Wherever a method is named below, the value is a machine-learned estimate of what it would give, not a calculation or measurement. Some random noise has been added.

Applied to a complex of O replacing Si and a Zn interstitial (O$_{\mathrm{Si}}$–Zn$_{\mathrm{i}}$) in zincblende Si$_{0.5}$Ge$_{0.5}$ (F$\bar{4}$3m, no. 216, ordered alloy), ML-HSE gives the pairing energy (neutral pair from neutral constituents, isolated defects minus complex) as 3.0 eV.
As for the Ru interstitial trapped by the vacancy-centred Be4V cluster in diamond cubic silicon, the sequential binding energy (energy with which the preformed neutral cluster holds one further neutral interstitial) with ML-HSE comes out at 3.0 eV.
Applied to Ni on Si's site next to interstitial N in diamond cubic Si (Fd-3m), ML-HSE gives the binding energy (energy released on pairing) for neutral pair from neutral constituents as 1.2 eV.
Property: interstitial trapping energy; system: the S interstitial held at a single Si2V defect in Ge (remark: all defects neutral); ML-HSE value: 3.4 eV.
The association energy for neutral defects (positive if bound) that ML-HSE assigns to F on Ge's site next to interstitial vanadium in zinc-blende SiGe (F-43m, an ordered alloy) is about 2.92 eV.
Note on a Ta–Au defect pair (Ta_i–Au_Ge) in zinc-blende Si0.5Ge0.5 (an ordered alloy): binding energy E_b (positive = bound) for neutral defects with ML-HSE is 1.82 eV.
Evaluating the incremental binding energy (separate cluster and interstitial minus the combined complex, all neutral) for one Ag atom in an interstitial position bound to a vacancy decorated with three In on adjacent substitutional sites in Ge with ML-HSE gives about 1.70 eV.
For the complex binding energy (positive means attraction) for neutral pair from neutral constituents of the Co-Fe pair (Co$_{\mathrm{i}}$–Fe$_{\mathrm{Si}}$) in diamond cubic Si (No. 227), ML-HSE yields about 1.8 eV.
We consider Pt on the Si site next to the vanadium interstitial in zinc-blende Si₀.₅Ge₀.₅ (ordered mixed crystal), for which the ML-HSE association energy for neutral defects (positive if bound) is 1.74 eV.
The ML-HSE functional places the total binding energy (fully separated minus clustered, neutral charge states throughout) for the dopant-decorated vacancy As3SbV in Si at 6.75 eV.
ML-HSE incremental binding energy (separate cluster and interstitial minus the combined complex, all neutral) for an interstitial Hf atom held at a complex of one vacancy and three As on adjoining lattice sites in diamond cubic Si (Fd-3m): 2.30 eV.
In this work, the binding energy (neutral defects, positive if bound) for the Nb–W complex (Nb_Si–Wᵢ) in zinc-blende Si₀.₅Ge₀.₅ (F4̄3m, No. 216, ordered alloy) at the ML-HSE level is about 1.4 eV.
Based on ML-HSE, the E_bind (neutral pair from neutral constituents, energy released on pairing) for Pt_Si-Sc_Si in zinc-blende Si0.5Ge0.5 (F-43m, No. 216, ordered alloy) is estimated at 0.6 eV.
This section concerns Fe on Si's site next to La on Ge's site in zinc-blende SiGe (F-43m, an ordered alloy), whose association energy (energy cost of separating the pair) for neutral defects in ML-HSE is about 1.4 eV.
Next is the Li–H complex (Li_{Si}–H_{Ge}) in zincblende Si0.5Ge0.5 (compositionally ordered alloy), where ML-HSE puts the pair binding energy (neutral pair from neutral constituents, positive means attraction) at 1.9 eV.
